InAs0.375P0.625/In0.5Al0.5As0.75Sb0.25 (substrate: InAs0.5P0.5(001)); ML-HSE06 + SOC (remark: this method failed a lab check); conduction-band offset (In0.5Al0.5As0.75Sb0.25 minus InAs0.375P0.625): 0.43 eV
Hg0.375Zn0.625Te/MgSe (substrate: MgS0.25Te0.75(001)); ML-HSE06 + SOC (remark: this method failed a lab check); conduction-band offset (MgSe minus Hg0.375Zn0.625Te): 0.61 eV
Zn0.5625Cd0.4375Se/Zn0.4375Cd0.5Mg0.0625Se (substrate: Zn0.0625Cd0.5625Mg0.375Se(001)); ML-HSE06 + SOC (remark: this method failed a lab check); conduction-band offset (Zn0.4375Cd0.5Mg0.0625Se minus Zn0.5625Cd0.4375Se): 0.00 eV
Zn0.8125Cd0.1875Se/Zn0.0625Cd0.625Mg0.3125S (substrate: Zn0.0625Cd0.9375S(001)); ML-HSE06 + SOC (remark: this method failed a lab check); conduction-band offset (Zn0.0625Cd0.625Mg0.3125S minus Zn0.8125Cd0.1875Se): -0.09 eV
In0.625Al0.375As/AlSb (substrate: InP(110)); ML-HSE06 + SOC (remark: this method failed a lab check); conduction-band offset (AlSb minus In0.625Al0.375As): 0.39 eV
GaAs0.875P0.125/Zn0.8125Mg0.1875S0.5Se0.5 on GaAs(001); ML-HSE06 + SOC (remark: this method failed a lab check); conduction-band offset (Zn0.8125Mg0.1875S0.5Se0.5 minus GaAs0.875P0.125): 0.12 eV
Zn0.375Cd0.3125Mg0.3125Se/In0.875Ga0.125P on InP(001); ML-HSE06 + SOC (remark: this method failed a lab check); conduction-band offset (In0.875Ga0.125P minus Zn0.375Cd0.3125Mg0.3125Se): -0.20 eV
Cd0.625Mg0.375Se0.875Te0.125/In0.5625Al0.4375As0.5625P0.4375 (substrate: GaSb(001)); ML-HSE06 + SOC (remark: this method failed a lab check); conduction-band offset (In0.5625Al0.4375As0.5625P0.4375 minus Cd0.625Mg0.375Se0.875Te0.125): 0.11 eV